# A fitted model's guesses for real and hypothetical materials (not calculations)

[ML-r2SCAN] CoVMo (space group I4mm, #107): interband imaginary permittivity ε″ at 1 eV = 51.0
[ML-r2SCAN] BaCu8As4 (space group Imm2): interband imaginary permittivity ε″ at 1 eV = 16.8
[ML-r2SCAN] InMg4Ag2 (space group P42/mnm, #136): interband imaginary permittivity ε″ at 1 eV = 64
[ML-r2SCAN] Y3Cu4Ge4 (space group Immm): interband imaginary permittivity ε″ at 1 eV = 16.7